Output of a DFT surrogate (not first-principles results)

Within ML-r2SCAN meta-GGA, TaCr₃Al₂C₂ (P3m1) is found to have a G-modulus of 125 GPa.

Ti19In2Ru9 (P4/mmm) was studied in ML-r2SCAN meta-GGA, where its G-modulus equals 82 GPa.

Bi₈MnGa₇O₂₄ (P2₁/c) was studied in ML-r2SCAN meta-GGA, where its G-modulus equals 59 GPa.

Within ML-GGA-PBEsol, CrCu₂Te₃ (C2/m) is found to have a G-modulus of 22 GPa.

Within ML-r2SCAN meta-GGA, Ca3Ir2Ga4 (C2/m) is found to have a G-modulus of 31 GPa.

Within ML-r2SCAN meta-GGA, Ca₆AlGaNi₃Pd₃ (Cm) is found to have a G-modulus of 24 GPa.

Within ML-r2SCAN meta-GGA, CaPdZn₂ (Pnma) is found to have a G-modulus of 24 GPa.

Within ML-r2SCAN meta-GGA, AgRhO₆ (Ccc2) is found to have a G-modulus of 25 GPa.

Within ML-r2SCAN+rVV10, KCaZn₄As₄ (P1) is found to have a G-modulus of 26 GPa.

Ba3CaGeN4 (P1) was studied in ML-r2SCAN meta-GGA, where its G-modulus equals 24 GPa.

AlIr2 (Cmm2) was studied in ML-r2SCAN meta-GGA, where its G-modulus equals 138 GPa.

Within ML-r2SCAN meta-GGA, Hf₂AgZn (P4mm) is found to have a G-modulus of 52 GPa.

Within ML-r2SCAN+rVV10, Y₃Ag₁₁SnSe₃S₉ (C2/m) is found to have a G-modulus of 18 GPa.

Within ML-r2SCAN meta-GGA, InRuP (P4/nmm) is found to have a G-modulus of 41 GPa.

Hf₂ScTa₂ZnRu₂ (R3̄m) was studied in ML-r2SCAN meta-GGA, where its G-modulus equals 65 GPa.

Within ML-r2SCAN meta-GGA, ordered Mg₀.₅Zn₂.₅Os (Amm2) is found to have a G-modulus of 57 GPa.

Ga₂₃O₂₇N₅ (P1) was studied in ML-r2SCAN meta-GGA, where its G-modulus equals 91 GPa.

Y3CuO5 (P1) was studied in ML-r2SCAN meta-GGA, where its G-modulus equals 47 GPa.

Ti₃Si (P4₂/n) was studied in ML-GGA-PBEsol, where its G-modulus equals 66 GPa.

Hf2Mg3Zr2Sc3Pd4 (Cm) was studied in ML-r2SCAN meta-GGA, where its G-modulus equals 35 GPa.

Within ML-r2SCAN meta-GGA, LiPdZn₃ (Cmcm) is found to have a G-modulus of 34 GPa.

BaMg₇Nb₈O₂₄(O₂)₄ (Cm) was studied in ML-r2SCAN meta-GGA, where its G-modulus equals 39 GPa.

Ag₂ZnIn₂S₅ (Cm) was studied in ML-r2SCAN meta-GGA, where its G-modulus equals 18 GPa.

MnAl2TiO6 (R3) was studied in ML-r2SCAN+U, where its G-modulus equals 101 GPa.